# Estimates from a network trained on simulations for materials that may not exist (not first-principles results)

Calculations on a film of a-NiO on 3C-SiC with ML-r²SCAN with hybrid band edges (remark: a learned potential made the glass; this method failed a lab check) yield a conduction band offset (barrier for electrons) of 1.81 eV.